Rough figures, taken from calculations and perturbed at random.

Entry for a complex of a Ge atom occupying a Ga lattice site and a Ge atom occupying a Ga lattice site (GeGa–GeGa) in α-GaN: approximate HSE06 binding energy (positive if they attract) (between neutral defects) = about -1.0 eV.
For a complex of a Te atom occupying an As lattice site and a Si atom occupying a Ga lattice site (TeAs–SiGa) in ZB AsGa, the approximate HSE06 binding energy (positive if they attract) (between neutral defects) is 0.08 eV.
When a complex of F in an interstitial position and a Ti atom occupying a Hf lattice site (F$_\text{i}$–Ti$_\text{Hf}$) in m-HfO$_2$ (remark: the host may rearrange around Ti_Hf–F_i(0); Ti_Hf–F_i can rearrange into a lower defect; the host may rearrange around F_i(0); F_i can rearrange into a lower defect) is treated with approximate HSE06, the binding energy (positive if they attract) (between neutral defects) is about 0.08 eV.
The binding energy (positive if they attract) (between neutral defects) obtained with approximate HSE06 for B on Si's site next to Ti on Hf's site in HfSiO4 (I41/amd) is about 0.34 eV.
Q: What is the approximate HSE06 binding energy (positive if they attract) (between neutral defects) for Al on C's site next to B on C's site in C (Fd-3m)? A: about 2.23 eV.
Entry for a complex of a C atom occupying a Ga lattice site and an Al atom occupying a Ga lattice site (CGa–AlGa) in wurtzite GaN (P6$_3$mc): approximate HSE06 binding energy (positive if they attract) (between neutral defects) = about -0.37 eV.
The approximate HSE06 functional places the binding energy (positive if they attract) (between neutral defects) for B on Si's site next to F on O's site in Si2N2O (Cmc21) (remark: the host may rearrange around F_O(0)) at 6.2 eV.
The approximate HSE06 binding energy (positive if they attract) (between neutral defects) for a complex of a Hf atom occupying a Si lattice site and an Al atom occupying a Si lattice site (HfSi–AlSi) in alpha-quartz O$_2$Si is 0.08 eV.
